# Learned estimates of DFT results for known or invented materials

ML-r2SCAN run on amorphous HfO₂ with a largely disordered Be₃W metal gate, interfacial oxygen 2 nm⁻² (remark: a learned potential made the glass) finished: unrelaxed work of separation = 3.58 J/m²
ML-r2SCAN run on SiO₂/HfO₂ (amorphous, oxide dipole layer with Sc/Nd = 50/50) (remark: a learned potential made the glass; this method failed a lab check; the HfO2 is largely crystalline) finished: threshold shift = -0.377 V
ML-HSE06 run on SnS₂ (P4₂/nmc), missing tin atom (remark: further charges may be stable) finished: transition level above valence band (+1/0) = 0.79 eV
ML-r2SCAN run on In₆Si₃P₅N₅ (R3̄c) finished: formation energy = -0.41 eV/atom